Predictions of a model fitted to DFT for real and hypothetical materials (not first-principles results).

We ran ML-r2SCAN on Si-B-Ti-Sr-O-N glass (cation ratio Si:B:Ti:Sr = 59:30:6:5, N/(N+O) = 0.4) (remark: a learned potential made the glass) and found that its total dielectric constant (electronic + ionic) is 6.33.

When an antimony atom occupying a tellurium lattice site in cubic ordered Hg₀.₁₂₅Zn₀.₈₇₅Te (F4̄3m, No. 216) is calculated with ML-r2SCAN+rVV10 with HSE06 band edges (remark: further charges may be stable), the (−/0) defect level above the top of the valence band is 0.20 eV.

We ran ML-r2SCAN with HSE06 band edges on LaRh2 on GaN(0001) (remark: this method failed a lab check) and found that its n-type Schottky barrier height is 1.01 eV.

When trigonal ScY₉N₁₀ (scandium yttrium nitride) (P3m1, No. 156) is calculated with ML-r2SCAN, the predicted VBM–CBM gap is 0.61 eV.

We ran ML-r2SCAN+rVV10 on Cr(110) on C-terminated Ti₃AlC(001) (remark: this method failed a lab check) and found that its ideal work of separation is 3.73 J/m².

We ran ML-DD-RSH-CAM on a nitrogen atom occupying a sulfur lattice site in tetragonal AgCuCdSiS₄ (I4̄, No. 82) (remark: further charges may be stable) and found that its (0/+) defect level above the top of the valence band is 0.70 eV.

We ran ML-r2SCAN on Al-Ta-O-N glass (cation ratio Al:Ta = 96:4, N/(N+O) = 0.13) (remark: a learned potential made the glass) and found that its energy of formation is -2.82 eV atom⁻¹.

We ran ML-r2SCAN on orthorhombic BeGeN₂ (Pna2₁, No. 33) (at 300 kelvin) and found that its lattice thermal conductivity κ_pure of isotopically pure material is 79 W/m·K.

We ran ML-r2SCAN with HSE06 band edges on a lithium atom occupying a strontium lattice site in orthorhombic SrSO₄ (Pnma, No. 62) (remark: further charges may be stable) and found that its (−/0) defect level above the top of the valence band is 1.58 eV.

We ran ML-r2SCAN on a dilute Pt solute in Fe (Im-3m) and found that its solution enthalpy referenced to the pure solute element is -0.25 eV.

When As–Sb–Se glass (8 at.% As, 61 at.% Sb and 31 at.% Se) is calculated with an ML model of a learned potential, the mass density (ρ) is 5.71 g/cm³.

We ran ML-r2SCAN+rVV10 on amorphous Ta83Ti9Yb8 oxide (remark: a learned potential made the glass) and found that its mass density (ρ) is 7.32 g/cm³.

When orthorhombic SrCu₂SiS₄ (001) (I222, No. 23) is calculated with ML-r2SCAN+rVV10, the VBM depth below vacuum is 5.27 eV.

We ran ML-r2SCAN on tetragonal Y-Mg-Hf compound Y₂MgHf₂ (P4/mbm, No. 127) and found that its shear modulus G is 31.6 GPa.

We ran ML-r2SCAN with HSE06's shift on In–Al–Se glass (16 at.% In, 8 at.% Al and 76 at.% Se) (remark: a learned potential made the glass; this method failed a lab check) and found that its predicted Tauc bandgap E_g is 1.37 eV.

When Ca3SrS4 (Cmmm) is calculated with ML-r2SCAN+rVV10, the electron effective mass m* is 0.43 m₀.

We ran ML-r2SCAN on monoclinic Be₂Hf₅N₈ (beryllium hafnium nitride) (Cm, No. 8) and found that its predicted VBM–CBM gap is 1.44 eV.

When Cu₃Au(111) on HfSi₂(101) is calculated with ML-r2SCAN+rVV10 (remark: this method failed a lab check), the ideal work of separation is 2.75 J/m².

When trigonal Ag₅AlS₄ (silver aluminum sulfide) (P3̄1m, No. 162) is calculated with ML-r2SCAN+rVV10, the predicted VBM–CBM gap is 0.67 eV.

We ran ML-r2SCAN+rVV10 on orthorhombic Sr₃Sn₂O₇(001) deposited on PbFCl-type LaSF(001) (remark: this method failed a lab check) and found that its ideal work of separation is 1.24 J/m².

When ZrRu on InAs(110) is calculated with ML-r2SCAN with HSE06 band edges (remark: this method failed a lab check), the n-type Schottky barrier height is -0.51 eV.

When a fluorine-on-tin antisite in monoclinic PtSnF₆ (platinum tin fluoride) (C2/m, No. 12) (in the growth limit that most favours this defect) is calculated with ML-r2SCAN+rVV10 with HSE06 band edges (remark: further charges may be stable), the defect formation energy E^f for a mid-gap Fermi level is 2.59 eV.

We ran ML-HSE06 with spin–orbit coupling on Hg₀.₃₁₂₅Mg₀.₆₈₇₅Se/CdSe (substrate: ZnSe(001)) (remark: this method failed a lab check) and found that its CBO (CdSe − Hg₀.₃₁₂₅Mg₀.₆₈₇₅Se) is -0.30 eV.

We ran ML-r2SCAN+rVV10 on single-layer MoSi₂N₄ supported on Ag(111) and found that its unrelaxed work of adhesion is 0.45 J/m².